Learned estimates of DFT results for materials that may not exist (not simulated directly)

[ML-GW (G0W0@r2SCAN)] Sr2ZnNi3Pd6O18 (I-4m2): predicted band gap with spin-orbit coupling = 1.08 eV